Estimated by a model fitted to DFT

With ML-estimated r²SCAN+rVV10, we obtain for cubic AuZn (100) on a tetragonal TaP (103) substrate an interface separation energy of 2.1 J/m^2.
Calculations on Fd-3m NdMg2(110) on I41/amd CaCrO4(101) with ML-estimated r²SCAN+rVV10 (remark: this method failed a lab check: work of separation) yield an interface separation energy of 3 J/m^2.
With ML-estimated r²SCAN+rVV10, we obtain for fcc Pt (111) on an orthorhombic Sc₂Te₃ (001) substrate (remark: this method failed a lab check: work of separation) an interface separation energy of 1.7 J/m^2.
With ML-estimated r²SCAN+rVV10, we obtain for cubic HfN (100) on a hexagonal Ru₇B₃ (11-20) substrate an interface separation energy of 4.3 J/m^2.